Estimated by a model fitted to DFT

{"formula": "Mo(110)–rock salt-type SrO(001) interface", "xc": "ML-predicted r²SCAN+rVV10", "remark": "this method failed a lab check: a work of adhesion's change between two substrates", "ideal work of separation [J/m²]": 1.14}
{"formula": "PdSe(100) [P4₂/mbc] grown on NaYS₂(0001) [R-3m]", "xc": "ML-predicted r²SCAN+rVV10", "ideal work of separation [J/m²]": 0.48}
{"formula": "Al(111) [Fm-3m] grown on SrCl₂(111) [Fm-3m]", "xc": "ML-predicted r²SCAN+rVV10", "remark": "this method failed a lab check: work of separation", "ideal work of separation [J/m²]": 0.29}
{"formula": "Ni(110) [Fm-3m] grown on Ge(111) [Fd-3m]", "xc": "ML-predicted r²SCAN+rVV10", "remark": "this method failed a lab check: work of separation", "ideal work of separation [J/m²]": 3.35}
{"formula": "CaO(100) [Fm-3m] grown on Ba₂BiSbO₆(10-14) [R-3]", "xc": "ML-predicted r²SCAN+rVV10", "ideal work of separation [J/m²]": 0.86}
{"formula": "Ti₃AlN(110) [Pm-3m] grown on NdZn(110) [Pm-3m]", "xc": "ML-predicted r²SCAN+rVV10", "ideal work of separation [J/m²]": 2.95}
{"formula": "Co(0001) on CaTiO3(100) (orthorhombic perovskite structure)", "xc": "ML-predicted r²SCAN+rVV10", "remark": "this method failed a lab check: a work of adhesion's change between two substrates", "ideal work of separation [J/m²]": 1.29}
{"formula": "CoPt(100) [P4/mmm] grown on SnTe(110) [Fm-3m]", "xc": "ML-predicted r²SCAN+rVV10", "remark": "this method failed a lab check: work of separation", "ideal work of separation [J/m²]": 2.17}
{"formula": "TeO₃(0001) [R-3c] grown on WS₂(0001) [P6₃/mmc]", "xc": "ML-predicted r²SCAN+rVV10", "ideal work of separation [J/m²]": 0.85}
{"formula": "Hf₃AlN(010) [Cmcm] grown on RbHgF₃(110) [Pm-3m]", "xc": "ML-predicted r²SCAN+rVV10", "remark": "this method failed a lab check: work of separation", "ideal work of separation [J/m²]": 4.09}
{"formula": "Mo₃Ga(110) [Pm-3n] grown on Ca₃SnO(110) [Pm-3m]", "xc": "ML-predicted r²SCAN+rVV10", "remark": "this method failed a lab check: work of separation", "ideal work of separation [J/m²]": 2.3}
{"formula": "Ti₂GaC(10-10) [P6₃/mmc] grown on V(110) [Im-3m]", "xc": "ML-predicted r²SCAN+rVV10", "ideal work of separation [J/m²]": 3.06}
{"formula": "Au(001)–rutile-type MgF₂(100) interface", "xc": "ML-predicted r²SCAN+rVV10", "remark": "this method failed a lab check: a work of adhesion's change between two substrates", "ideal work of separation [J/m²]": 0.36}
{"formula": "RbNdSe₂(0001) [R-3m] grown on ZrS₂(0001) [P-3m1]", "xc": "ML-predicted r²SCAN+rVV10", "ideal work of separation [J/m²]": 0.42}
{"formula": "Ti₃InN(100) [Pm-3m] grown on Tc(10-10) [P6₃/mmc]", "xc": "ML-predicted r²SCAN+rVV10", "ideal work of separation [J/m²]": 4.39}
{"formula": "Pm-3m ZrRu(111) on Pnma TiB(101)", "xc": "ML-predicted r²SCAN+rVV10", "ideal work of separation [J/m²]": 4.93}
{"formula": "P-3m1 ZrS2(0001) on Fm-3m ZrO2(111)", "xc": "ML-predicted r²SCAN+rVV10", "ideal work of separation [J/m²]": 0.45}
{"formula": "CrSBr(001) [Pmmn] grown on InN(10-10) [P6₃mc]", "xc": "ML-predicted r²SCAN+rVV10", "ideal work of separation [J/m²]": 0.31}
{"formula": "TiSe₂(0001) [P-3m1] grown on Sr₂Ge(010) [Pnma]", "xc": "ML-predicted r²SCAN+rVV10", "remark": "this method failed a lab check: work of separation", "ideal work of separation [J/m²]": 1.27}
{"formula": "Be(0001) [P6₃/mmc] grown on VNi₃(112) [I4/mmm]", "xc": "ML-predicted r²SCAN+rVV10", "ideal work of separation [J/m²]": 4.6}
{"formula": "Hf₂Si(211) [I4/mcm] grown on Ag₂F(10-10) [P-3m1]", "xc": "ML-predicted r²SCAN+rVV10", "ideal work of separation [J/m²]": 3.17}
{"formula": "Nb₃Pt(111) [Pm-3n] grown on PdTe(0001) [P6₃/mmc]", "xc": "ML-predicted r²SCAN+rVV10", "ideal work of separation [J/m²]": 3.8}
{"formula": "NdPt₂(110) [Fd-3m] grown on Na₃OCl(110) [Pm-3m]", "xc": "ML-predicted r²SCAN+rVV10", "remark": "this method failed a lab check: work of separation", "ideal work of separation [J/m²]": 1.43}
{"formula": "InTe(110) [Fm-3m] grown on In₄Te₃(010) [Pnnm]", "xc": "ML-predicted r²SCAN+rVV10", "remark": "this method failed a lab check: work of separation", "ideal work of separation [J/m²]": 0.43}
{"formula": "P213 PtAl(100) on P4/mmm TiAl(101)", "xc": "ML-predicted r²SCAN+rVV10", "ideal work of separation [J/m²]": 3.45}
{"formula": "Co(10-11) [P6₃/mmc] grown on Pd₂Si(10-10) [P-62m]", "xc": "ML-predicted r²SCAN+rVV10", "ideal work of separation [J/m²]": 3.6}
{"formula": "Fm-3m CrN(100) on P3121 BaZnO2(01-12)", "xc": "ML-predicted r²SCAN+rVV10", "ideal work of separation [J/m²]": 1.38}
{"formula": "PaAs₂(001) [P4/nmm] grown on ZrRh₃(111) [Pm-3m]", "xc": "ML-predicted r²SCAN+rVV10", "ideal work of separation [J/m²]": 3.16}
{"formula": "MnIr(112) [P4/mmm] grown on ZnGeN₂(010) [Pna2₁]", "xc": "ML-predicted r²SCAN+rVV10", "remark": "this method failed a lab check: work of separation", "ideal work of separation [J/m²]": 2.58}
{"formula": "Sr₂B₂O₅(001) [P2₁/c] grown on LaAlO₃(11-20) [R-3c]", "xc": "ML-predicted r²SCAN+rVV10", "ideal work of separation [J/m²]": 1.33}
{"formula": "V₃Si(100) [Pm-3n] grown on WB(001) [I4₁/amd]", "xc": "ML-predicted r²SCAN+rVV10", "ideal work of separation [J/m²]": 4.35}
{"formula": "Pd₇Se₄(010) [P2₁2₁2] grown on Cu₃Al(100) [Pmmn]", "xc": "ML-predicted r²SCAN+rVV10", "ideal work of separation [J/m²]": 2.53}